Machine-learning estimates, not calculations

| formula | symmetry | system | method | remark | result |
|---|---|---|---|---|---|
| calcium fluoride (CaF$_2$) | Fm$\bar{3}$m | Sn–Lu complex (SnCa–LuCa) | ML-estimated hybrid DFT (HSE06) | shallow levels aren't counted | transition level (−1/+1) below E$_c$ 1.64 eV |
| alpha-Al$_2$O$_3$ | - | Si–Ni complex (SiAl–NiAl) | ML-predicted hybrid DFT (HSE06) | - | association energy (Fermi level at the valence band maximum, positive means attraction) -0.58 eV |
| monoclinic HfO$_2$ | P2$_1$/c | Co–Be complex ($\mathrm{Co_{i}}$–$\mathrm{Be_{Hf}}$) | ML-estimated hybrid DFT (HSE06) | - | association energy (Fermi level in the middle of the gap, positive means attraction) 2.38 eV |
| anatase TiO$_2$ | - | Be–Al complex ($\mathrm{Be_{i}}$–$\mathrm{Al_{Ti}}$) | surrogate hybrid DFT (HSE06) | - | association energy (($\mathrm{Al_{Ti}}$-$\mathrm{Be_{i}}$)[+2] from $\mathrm{Al_{Ti}}$[0] + $\mathrm{Be_{i}}$[+2], positive means attraction) 0.23 eV |